Estimated by a model fitted to DFT

Q: What does estimated DFT-HSE06 give for the (Cl$_{O}$–C$_{Zr}$) defect complex in monoclinic zirconium(IV) oxide (P2$_1$/c) (remark: shallow levels aren't counted)?
A: The transition level below conduction band (+1/-1) is 1.16 eV.